Rough figures, taken from calculations and perturbed at random

crystal; symmetry; system; functional; remark; result
wurtzite GaN; P63mc; C at a site normally held by N with the In-on-Ga substitution as its nearest neighbour; approximate HSE06; -; thermodynamic 0/-1 level above the valence band 1.01 eV
InGaAs2; -; Cl interstitial with charge +1, ordered zinc-blende; approximate HSE06; -; diffusion barrier (within the (0 0 1) plane) 0.76 eV
hexagonal La2O3; P-3m1; Si on La's site next to Sr on La's site; approximate HSE06; -; energy lowering upon pairing, Si_La(+1) + Sr_La(0) → Si_La–Sr_La(+1) 0.62 eV
HfO2; Pca21; N_O-H_i pair; approximate HSE06; -; fixed-charge binding energy for N_O(+3) + H_i(+1) → N_O–H_i(+4) -0.53 eV
alpha-quartz SiO2; P3221; substitutional carbon on the silicon sublattice paired with tin replacing a silicon atom; approximate HSE06; the host may rearrange around C_Si–Sn_Si(-2); binding energy of the pair in charge state -2 2.67 eV
MgO; Fm-3m; B on Mg's site next to a vacancy of O; approximate HSE06; B_Mg–v_O can rearrange into a lower defect; (+3/+2) level measured from the valence band maximum 2.72 eV
Hf0.5Zr0.5O2 in hafnia's polar orthorhombic form, with Hf and Zr in alternate (001) planes; -; substitutional F on the O sublattice next to an O atom at an interstitial site; approximate HSE06; "the host may rearrange around F_O–O_i(+2); the host may rearrange around F_O–O_i(+1)"; +2/+1 level, VBM-referenced 1.01 eV
4H-SiC; -; O-on-C substitution and Ge on the Si sublattice side by side; approximate HSE06; -; transition level above valence band (+1/0) 1.69 eV